Ba6Y17InO32 (space group Pm) by ML-HSE06 → estimated E$_g$ 2.98 eV
Pt4SeS3 (space group P-4m2) by ML-r2SCAN (remark: without LO-TO splitting) → highest optical phonon frequency at Γ 457 cm⁻¹
amorphous P46In38Ge16 oxide by ML-r²SCAN+rVV10 (remark: a learned potential made the glass) → elastic modulus (E) 65 GPa
amorphous P27Ge14Sb10Te49 by ML-r²SCAN+rVV10 (remark: a learned potential made the glass) → formation energy E$_f$ 0.10 eV/atom
cubic BaZrO$_3$(110)/β-NaN$_3$(01-12) by ML-r²SCAN+rVV10 with HSE06 band edges → valence-band offset (BaZrO$_3$ minus NaN$_3$) -0.02 eV
interface of InAs with In$_{0.1875}$Al$_{0.5625}$Ga$_{0.25}$As$_{0.4375}$Sb$_{0.5625}$, (110) orientation, at the in-plane lattice constant of In$_{0.75}$Ga$_{0.25}$P by ML-HSE06 + spin-orbit coupling (remark: this method failed a lab check) → conduction-band offset (In$_{0.1875}$Al$_{0.5625}$Ga$_{0.25}$As$_{0.4375}$Sb$_{0.5625}$ minus InAs) 0.82 eV
monoclinic GaNb$_3$O$_9$ (space group Cc), temperature: 300 by ML-r2SCAN → direction-averaged phonon thermal conductivity of the isotopically pure crystal at 300 K from the Boltzmann transport equation with r2SCAN 2.04 W/m-K
monoclinic K$_2$CdUS$_4$ (space group C2) by ML-HSE06 → estimated E$_g$ 2.42 eV
monoclinic Ca$_8$Pd$_2$Zn (space group Cm), neutral calcium vacancy, Ca-rich conditions by ML-r2SCAN → defect formation enthalpy ΔH$_f$ 0.97 eV
monoclinic Lu$_2$Ti$_4$O$_{11}$ (space group C2/c), aluminum replacing titanium, under the most favorable growth conditions for the defect by ML-r²SCAN with HSE06 band edges (remark: further charges may be stable) → defect formation energy E^f for a mid-gap Fermi level 0.49 eV
monoclinic V$_2$MoO$_8$ (space group Cm), neutral molybdenum vacancy, Mo-rich conditions by ML-r2SCAN → defect formation enthalpy ΔH$_f$ 11.73 eV
a-SiO$_2$–CaO–B$_2$O$_3$ (89.8 mol% SiO$_2$, 8.2 mol% CaO, 2 mol% B$_2$O$_3$) by ML-r²SCAN+rVV10 (remark: a learned potential made the glass) → formation energy E$_f$ -2.98 eV/atom